Estimated by a model fitted to DFT

formula	theory	work of separation [J m-2]
Be(10$\bar{1}$0) [P6$_{3}$/mmc]/Pd$_{4}$S(001) [P$\bar{4}$2$_{1}$c] junction	ML-predicted r2SCAN+rVV10	4.44